Machine-learning estimates, not calculations

molybdenite (MoS2) in P63/mmc, complex of a Ge_Mo substitution and Na substituting for Mo
functional: estimated HSE06
remark: shallow levels aren't counted
transition level above valence band (-2/-3): 1.09 eV

monoclinic HfO2, first-neighbour pair formed by interstitial Cr and one Hf atom in an interstitial position
functional: ML-estimated HSE06
remark: shallow levels aren't counted
(+6/+5) level measured from the valence band maximum: 2.09 eV